Estimates from a network trained on simulations for real and hypothetical materials (not simulated directly).

ML-r2SCAN+rVV10 run on NiAl(110) on B-ended W2B(001) (CuAl2 structure) (remark: this method failed a lab check) finished: ideal work of separation (W_sep) = 3.57 J m-2